* tetragonal Ag₃S₄Te [I4̄2m]: ML-r²SCAN+rVV10 formation enthalpy 0.04 eV/atom
* tetragonal intermetallic AuV₃Pd₄ [P4/mmm]: ML-r²SCAN formation enthalpy -0.24 eV/atom
* hexagonal Ca₂AuRu₂As₃ (calcium gold ruthenium arsenide) [P6₃/mmc]: ML-r²SCAN formation enthalpy -0.70 eV/atom
* monoclinic Rh₂AgTe (rhodium silver telluride) [C2/m]: ML-r²SCAN formation enthalpy -0.08 eV/atom
* Ta4GeB3 [P63/mmc]: ML-r²SCAN formation enthalpy -0.66 eV/atom
* monoclinic Ca₃Al₄Co₂O₁₂ (calcium aluminum cobalt oxide) [P2/m]: ML-r²SCAN formation enthalpy -2.85 eV/atom
* trigonal NaTlZrF₆ (sodium thallium zirconium fluoride) [P3̄1c]: ML-r²SCAN formation enthalpy -3.39 eV/atom
* orthorhombic Pt₃As₂ (platinum arsenide) [Ibam]: ML-GGA-PBEsol formation enthalpy -0.30 eV/atom
* monoclinic PbU₂Se₅ (lead uranium selenide) [P2₁/c]: ML-r²SCAN+rVV10 formation enthalpy -1.36 eV/atom
* rhombohedral lithium metavanadate [R3̄c]: ML-r²SCAN+U formation enthalpy -2.36 eV/atom
* rhombohedral intermetallic Lu₂Tl₇ [R3̄m]: ML-r²SCAN formation enthalpy -0.16 eV/atom
* CsRhOF [Pna21]: ML-HSEsol formation enthalpy -1.59 eV/atom